Rough figures, taken from calculations and perturbed at random

{"compound": "HZO (HfZrO4)", "space_group": "Pc", "system": "N–Ta complex (N_O–Ta_Hf), alloy with ordered site occupancy", "method": "approximate HSE06", "binding energy (N_O¹⁻ + Ta_Hf⁰ ⇌ (N_O–Ta_Hf)¹⁻, positive = bound) [eV]": -0.28}
{"compound": "α-aluminum oxide", "system": "C–La complex (C_O–La_Al)", "method": "approximate HSE06", "binding energy (C_O¹⁻ + La_Al⁰ ⇌ (C_O–La_Al)¹⁻, positive = bound) [eV]": 0.23}
{"compound": "wurtzite ZnO", "space_group": "P63mc", "system": "F on O's site next to Mg on Zn's site", "method": "approximate HSE06", "binding energy (F_O¹⁺ + Mg_Zn⁰ ⇌ (F_O–Mg_Zn)¹⁺, positive = bound) [eV]": -0.25}
{"compound": "silicon (Si)", "system": "Al–S complex (Al_Si–S_Si)", "method": "approximate HSE06", "binding energy (Al_Si¹⁻ + S_Si²⁺ ⇌ (Al_Si–S_Si)¹⁺, positive = bound) [eV]": 1.64}
{"compound": "m-hafnia", "system": "Mg–Sc complex (Mg_Hf–Sc_Hf)", "method": "approximate HSE06", "binding energy (E_F = E_v + E_g/2, positive = bound) [eV]": -0.47}
{"compound": "4H-SiC", "space_group": "P63mc", "system": "As on Si's site next to interstitial H", "method": "approximate HSE06", "binding energy (n-type limit, E_F = E_c, positive = bound) [eV]": 0.78}
{"compound": "aluminum nitride (AlN)", "system": "C–Ti complex (C_N–Ti_Al)", "method": "approximate HSE06", "binding energy (neutral defects, positive = bound) [eV]": 3.21}
{"compound": "alpha-quartz silica", "space_group": "P3221", "system": "C–Mg complex (C_Si–Mg_Si)", "method": "approximate HSE06", "remark": "the host may rearrange around C_Si–Mg_Si(+1); C_Si–Mg_Si can rearrange into a lower defect; the host may rearrange around Mg_Si(+1); a lower state of Mg_Si(+1) may be missing", "binding energy (C_Si⁰ + Mg_Si¹⁺ ⇌ (C_Si–Mg_Si)¹⁺, positive = bound) [eV]": 1.22}
{"compound": "2H-WSe2", "space_group": "P63/mmc", "system": "P on Se's site next to a vacancy of W", "method": "approximate HSE06", "remark": "P_Se–v_W can rearrange into a lower defect", "binding energy (P_Se¹⁻ + V_W⁰ ⇌ (P_Se–V_W)¹⁻, positive = bound) [eV]": 0.64}
{"compound": "gallium arsenide (GaAs)", "system": "Mg–Zn complex (Mg_Ga–Zn_Ga)", "method": "approximate HSE06", "binding energy (n-type limit, E_F = E_c, positive = bound) [eV]": -0.09}
{"compound": "IGZO (InGaZnO4)", "space_group": "P2/m", "system": "F–F complex (F_i–F_i), alloy with ordered site occupancy", "method": "approximate HSE06", "remark": "F_i can rearrange into a lower defect", "binding energy (F_i⁰ + F_i⁰ ⇌ (F_i–F_i)⁰, positive = bound) [eV]": 3.27}
{"compound": "bixbyite In2O3", "space_group": "Ia-3", "system": "N on O's site next to a vacancy of O", "method": "approximate HSE06", "binding energy (N_O¹⁻ + V_O²⁺ ⇌ (N_O–V_O)¹⁺, positive = bound) [eV]": 1.22}
{"compound": "β-gallium(III) oxide", "space_group": "C2/m", "system": "Al–Hf complex (Al_Ga–Hf_Ga)", "method": "approximate HSE06", "binding energy (Al_Ga⁰ + Hf_Ga¹⁺ ⇌ (Al_Ga–Hf_Ga)¹⁺, positive = bound) [eV]": -0.25}
{"compound": "wurtzite GaN", "space_group": "P63mc", "system": "P on N's site next to interstitial H", "method": "approximate HSE06", "binding energy (neutral defects, positive = bound) [eV]": -0.37}
{"compound": "disilicon dinitride oxide (Si2N2O)", "space_group": "Cmc21", "system": "F–vacancy complex (F_O–V_Si)", "method": "approximate HSE06", "remark": "the host may rearrange around F_O–v_Si(+1); a lower state of v_Si(+1) may be missing; v_Si can rearrange into a lower defect", "binding energy (p-type limit, E_F = E_v, positive = bound) [eV]": 2.04}
{"compound": "diamond (carbon)", "system": "S-vacancy complex (S_C–V_C)", "method": "approximate HSE06", "binding energy (S_C⁰ + V_C¹⁻ ⇌ (S_C–V_C)¹⁻, positive = bound) [eV]": 9.32}
{"compound": "rhombohedral perovskite LAO", "system": "N–vacancy complex (N_O–V_La)", "method": "approximate HSE06", "binding energy (p-type limit, E_F = E_v, positive = bound) [eV]": 3.43}
{"compound": "CuAu-I ordered InGaAs2", "system": "Be–Zn complex (Be_Ga–Zn_Ga), alloy with ordered site occupancy", "method": "approximate HSE06", "binding energy (p-type limit, E_F = E_v, positive = bound) [eV]": -0.34}
{"compound": "cassiterite (tin dioxide)", "system": "N–N complex (N_O–N_O)", "method": "approximate HSE06", "remark": "N_O(+5) can rearrange into a lower defect; N_O(+5) may not be converged; the host may rearrange around N_O(+5)", "binding energy (p-type limit, E_F = E_v, positive = bound) [eV]": -0.91}